Approximate values: calculated results with some random noise added.

Within the approximate r²SCAN+rVV10 with HSE06 band edges approximation, the conduction band offset E<sub>c</sub>(ScAlN<sub>2</sub>) − E<sub>c</sub>(RbTbS<sub>2</sub>) for the Pmc2<sub>1</sub> ScAlN<sub>2</sub>(010) [wurtzite (10-10)]/R-3m RbTbS<sub>2</sub>(10-11) interface (remark: 4f levels left out) takes the value about 3.09 eV.
When Si-site P at the junction of amorphous Ti<sub>0.50</sub>Si<sub>0.50</sub> with Si (sample no. 7, layer 1, site no. 3, local environment: 4 Ti, 2 Si) is treated with approximate r²SCAN (Ansatz, on VASP's structure), the segregation energy relative to the bulk is about -1.64 eV.
The approximate HSE06 number for the binding energy E<sub>b</sub> for Al<sub>Zn</sub> (q = +1) + Vac<sub>Zn</sub> (q = -1) → (Al<sub>Zn</sub>–Vac<sub>Zn</sub>) (q = 0) (> 0 is attractive) of the complex formed by a zinc vacancy defect and substitutional aluminum on the zinc site (Vac<sub>Zn</sub>–Al<sub>Zn</sub>) in zincblende TeZn is 0.43 eV.
The entry for I4/m Ti4O5(100) on P4/mmm TaRu(110) records the approximate r²SCAN+rVV10 work of interfacial separation as 3.94 J m-2.
[approximate HSE06] The metastable (+3/+2) CTL below the CBM for the complex formed by hydrogen in an interstitial position and substitutional nitrogen on the oxygen site (H<sub>i</sub>–N<sub>O</sub>) in m-HfO<sub>2</sub> is 5.10 eV.
If approximate r²SCAN+rVV10 is used for monolayer MoTe<sub>2</sub> on a Td-MoTe<sub>2</sub> electrode, the resulting work of separation without relaxation is about 0.90 J m-2.
The approximate HSE06 with spin–orbit coupling value of the conduction band offset E<sub>c</sub>(Al<sub>0.1875</sub>Ga<sub>0.8125</sub>As) − E<sub>c</sub>(Al<sub>0.8125</sub>Ga<sub>0.1875</sub>As) for the Al<sub>x</sub>Ga<sub>1−x</sub>As (x = 0.8125)/Al<sub>x</sub>Ga<sub>1−x</sub>As (x = 0.1875) heterojunction (substrate: GaAs(001)) is about -0.3 eV.
